Estimates, from a fitted model

compound | ML-estimated fundamental gap [eV]
Gd$_{1.4}$Sc$_{0.6}$Se$_3$ is 1.02
Cs$_3$Sb$_{1.78}$Bi$_{0.22}$Cl$_9$ is 2.87
Cr$_{1.7}$CdIn$_{0.3}$S$_4$ is 1.59
Sn$_{0.88}$In$_{0.12}$Bi$_2$Te$_4$ is 0.24
Li2HfSeO6 is 4.28
Pr$_3$TeO$_6$I$_{1.2}$Cl$_{1.8}$ is 3.24
HfS$_{0.2}$Se$_{1.8}$ is 1.16
Li$_4$O$_{18}$P$_6$Sr is 8.05
IRe$_3$S$_4$ is 1.64
Pb$_3$Sc$_2$Se$_{13}$Tl$_{12}$Zn is 1.00
Cs$_2$S$_6$Ta$_2$ is 1.15
AgGeS$_4$Y is 2.61
Na$_{0.03}$MnBi$_{0.97}$O$_3$ is 0.94
Br$_4$I$_2$Rb$_2$Se is 1.70
LiO$_{10}$Te$_4$Y [P4$_2$/nbc, No. 133] is 4.00
AlSb$_{0.7}$As$_{0.3}$ is 1.63
Cu$_4$Se$_{15}$Zr$_3$ is 0.99
Na$_{0.5}$Si$_{0.75}$Ge$_{0.25}$Pb$_{1.75}$S$_4$ is 2.21
Cu2GeSe1.46S1.54 is 1.32
Ni0.83Zn0.17O [Fm-3m] is 3.83
GeMgO$_4$Zn is 5.10
Si$_{0.7}$Ge$_{0.3}$O$_2$ [P4$_1$2$_1$2, No. 92] is 7.12
MoS$_{0.21}$Se$_{1.79}$ is 1.56
PbS$_{1.57}$Se$_{0.43}$ [P-3m1, No. 164] is 0.88